Machine-learning estimates, not calculations

With ML-predicted r2SCAN+rVV10, we obtain for IrGe(101) on MnPd(101) a work of interfacial separation of 3 J/m^2.
With ML-predicted r2SCAN+rVV10, we obtain for P63/mmc PtSb(10-10) on I4/mcm W2B(001) a work of interfacial separation of 3.4 J/m^2.